Estimates, from a fitted model

Columns: ML-estimated band gap [eV]; ML-estimated formation enthalpy [eV atom⁻¹]; ML-estimated heat conductivity [W/(m K)]; ML-estimated bulk modulus [GPa]
RbSi2Sb3: 0.84, -0.17, 3.3, 26
Sr2Se2PbSO10: 4.33, -1.92, 1.0, 50
RbAl0.06Ga0.94Cl4: 5.86, -1.80, 0.75, 12
SbFeO3: 1.88, -1.55, 5.1, 100
Y2Zn2GeO7: 4.53, -2.79, 3.6, 140
K0.93In0.8Si0.07Se2: 2.40, -1.03, 0.76, 20
Sr0.2In0.8Sb0.41Te0.59: 0.58, -0.56, 0.66, 35
Tl4PbGe0.09Te2.91: 0.27, -0.29, 0.45, 27
LuP0.96I0.04O4: 8.11, -3.34, 8, 170
Ba3Sn0.4Bi2.6Se8 (Pnma): 0.82, -1.18, 0.44, 38
Rb0.05Na0.95ErSe4O10: 4.37, -1.59, 1.2, 34
KGeP (P63mc): 1.28, -0.42, 3.3, 40
CoC2(OAs)2: 2.31, -0.32, 5.3, 20
YSrNaSe3: 3.14, -2.04, 2.1, 42
Fe2K5F11: 3.85, -2.88, 2.3, 38
SrSe0.94S0.06: 3.81, -2.34, 5.3, 47